Approximate values from a learned model for real and hypothetical materials (not first-principles results)

Q: What does ML-HSE06 hybrid DFT give for amorphous gallium-germanium-sulfur (19 at.% Ga, 16 at.% Ge and 65 at.% S) (remark: a learned potential made the glass)?
A: The predicted bandgap without tail states is 2.87 eV.

Q: What does ML-r2SCAN+D3 give for amorphous Ge16Sb14Se53S17 (remark: a learned potential made the glass)?
A: The predicted bandgap without tail states is 1.76 eV.

Q: What does ML-HSE06 hybrid DFT give for a-Si-Al-Y-O (cation ratio Si:Al:Y = 44:34:22) (remark: a learned potential made the glass)?
A: The predicted E_g including tail states is 5.69 eV.

Q: What does ML-r2SCAN+D3 give for amorphous germanium-arsenic-selenium (22 at.% Ge, 22 at.% As and 56 at.% Se) (remark: a learned potential made the glass)?
A: The predicted bandgap without tail states is 1.64 eV.

Q: What does ML-HSE06 hybrid DFT give for a-Y-Si-Ti-O (cation ratio Y:Si:Ti = 49:46:5) (remark: a learned potential made the glass)?
A: The predicted E_g including tail states is 5.00 eV.

Task: estimate the ML-r2SCAN+D3 result for amorphous gallium-germanium-antimony-tellurium-sulfur (6 at.% Ga, 41 at.% Ge, 6 at.% Sb, 11 at.% Te and 36 at.% S) (remark: a learned potential made the glass).
Answer: predicted bandgap without tail states 1.37 eV

Q: What does ML-HSE06 hybrid DFT give for amorphous silicon-arsenic-tellurium-sulfur (7 at.% Si, 21 at.% As, 31 at.% Te and 41 at.% S) (remark: a learned potential made the glass)?
A: The predicted bandgap without tail states is 1.90 eV.

Task: estimate the ML-HSE06 hybrid DFT result for a-Y-Al-Si-O (cation ratio Y:Al:Si = 50:28:22) (remark: a learned potential made the glass).
Answer: predicted E_g including tail states 5.43 eV

Task: estimate the ML-HSE06 hybrid DFT result for amorphous As90Al10 oxide (remark: a learned potential made the glass).
Answer: predicted E_g including tail states 4.45 eV

Task: estimate the ML-HSE06 hybrid DFT result for a-Mg-Si-Ti-Ta-O (cation ratio Mg:Si:Ti:Ta = 51:23:14:12) (remark: a learned potential made the glass).
Answer: predicted E_g including tail states 4.69 eV

Q: What does ML-r2SCAN meta-GGA give for a-Te-Mg-Ta-O (cation ratio Te:Mg:Ta = 45:44:11) (remark: a learned potential made the glass)?
A: The predicted E_g including tail states is 2.90 eV.

Q: What does ML-r2SCAN meta-GGA give for amorphous Y47Si43Ti10 oxynitride with 15% N (remark: a learned potential made the glass)?
A: The predicted E_g including tail states is 2.86 eV.

Task: estimate the ML-HSE06 hybrid DFT result for amorphous silicon-arsenic-selenium (13 at.% Si, 33 at.% As and 54 at.% Se) (remark: a learned potential made the glass).
Answer: predicted bandgap without tail states 2.39 eV

Q: What does ML-HSE06 hybrid DFT give for amorphous germanium-silicon-sulfur (14 at.% Ge, 23 at.% Si and 63 at.% S) (remark: a learned potential made the glass)?
A: The predicted bandgap without tail states is 3.22 eV.

Q: What does ML-r2SCAN meta-GGA give for glassy Al–Y–O–N (25.9 at.% Al, 17.3 at.% Y, 40.9 at.% O and 15.9 at.% N) (remark: a learned potential made the glass)?
A: The predicted E_g including tail states is 3.10 eV.

Q: What does ML-r2SCAN+D3 give for amorphous germanium-silicon-arsenic-tellurium (10 at.% Ge, 10 at.% Si, 6 at.% As and 74 at.% Te) (remark: a learned potential made the glass)?
A: The predicted bandgap without tail states is 1.02 eV.

Task: estimate the ML-r2SCAN meta-GGA result for a-Si-Ta-Sr-O (cation ratio Si:Ta:Sr = 69:24:7) (remark: a learned potential made the glass).
Answer: predicted E_g including tail states 3.97 eV

Task: estimate the ML-r2SCAN+D3 result for amorphous gallium-arsenic-tellurium-selenium (28 at.% Ga, 13 at.% As, 51 at.% Te and 8 at.% Se) (remark: a learned potential made the glass).
Answer: predicted bandgap without tail states 1.22 eV

Q: What does ML-HSE06 hybrid DFT give for a-Si31.8Sc5.2O46N17 (remark: a learned potential made the glass)?
A: The predicted E_g including tail states is 4.43 eV.

Task: estimate the ML-HSE06 hybrid DFT result for amorphous germanium-selenium (22 at.% Ge and 78 at.% Se) (remark: a learned potential made the glass).
Answer: predicted bandgap without tail states 2.39 eV

Q: What does ML-r2SCAN meta-GGA give for amorphous Si54La46 oxynitride with 33% N (remark: a learned potential made the glass)?
A: The predicted E_g including tail states is 3.21 eV.

Task: estimate the ML-HSE06 hybrid DFT result for a-Si28.1Ta7O46.7N18.1 (remark: a learned potential made the glass).
Answer: predicted E_g including tail states 3.40 eV

Task: estimate the ML-r2SCAN meta-GGA result for a-(Si0.88Hf0.12)O2 (remark: a learned potential made the glass).
Answer: predicted E_g including tail states 4.91 eV

Q: What does ML-HSE06 hybrid DFT give for a-Al-Si-Ta-O (cation ratio Al:Si:Ta = 49:40:11) (remark: a learned potential made the glass)?
A: The predicted E_g including tail states is 5.23 eV.

Q: What does ML-r2SCAN+D3 give for amorphous silicon-antimony-sulfur (21 at.% Si, 19 at.% Sb and 60 at.% S) (remark: a learned potential made the glass)?
A: The predicted bandgap without tail states is 2.24 eV.

Q: What does ML-r2SCAN+D3 give for amorphous Ge30Ga22Sb7S41 (remark: a learned potential made the glass)?
A: The predicted bandgap without tail states is 1.56 eV.

Q: What does ML-HSE06 hybrid DFT give for amorphous aluminum-arsenic-tellurium (5 at.% Al, 34 at.% As and 61 at.% Te) (remark: a learned potential made the glass)?
A: The predicted bandgap without tail states is 1.35 eV.

Q: What does ML-r2SCAN meta-GGA give for amorphous Ta48Al34Mn18 oxide (remark: a learned potential made the glass)?
A: The predicted E_g including tail states is 3.07 eV.

Q: What does ML-r2SCAN meta-GGA give for a-Al20.4Si9.6Sr8.8Ti2.9O46.1N12.2 (remark: a learned potential made the glass)?
A: The predicted E_g including tail states is 2.86 eV.

Q: What does ML-HSE06 hybrid DFT give for amorphous B56Si8Se18S18 (remark: a learned potential made the glass)?
A: The predicted bandgap without tail states is 2.66 eV.

Task: estimate the ML-HSE06 hybrid DFT result for amorphous Ti38Sr32Mg17Sb13 oxide (remark: a learned potential made the glass).
Answer: predicted E_g including tail states 4.57 eV

Q: What does ML-r2SCAN+D3 give for amorphous Ge20Si10Se70 (remark: a learned potential made the glass)?
A: The predicted bandgap without tail states is 1.84 eV.